Machine-learning estimates, not calculations

Crystal  Method  Remark  Work of separation [J/m²]
Sr (111)–TaN-ended TaN (11−21) (ε-TaN structure) interface  estimated r²SCAN+rVV10  this method has passed no lab check, and failed one on pairs that react  1.96
layered hexagonal MgMoN2 (0001) covered by cubic Si (111)  estimated r²SCAN+rVV10  -  2.13